Estimated by a model fitted to DFT

According to ML-HSE06, a F_O substitution next to interstitial Cu in monoclinic HfO2 (remark: shallow levels aren't counted) has a 0/-2 thermodynamic level (from VBM) of 5.37 eV.